Properties predicted by machine learning for known or invented materials

Bi2CoCuO6 (C2/c, no. 15), (100) facet by ML-r2SCAN → ionization potential (IP) 4.98 eV
Gd2K5S10Sc3 (Cmcm, no. 63), (010) facet by ML-r2SCAN+rVV10 → ionization potential (IP) 2.98 eV
GaIrLa2O6 (P21/c, no. 14), (10-1) facet by ML-r2SCAN → ionization potential (IP) 4.33 eV
Cs3GaS3 (P21/c, no. 14), (110) facet by ML-r2SCAN → ionization potential (IP) 3.50 eV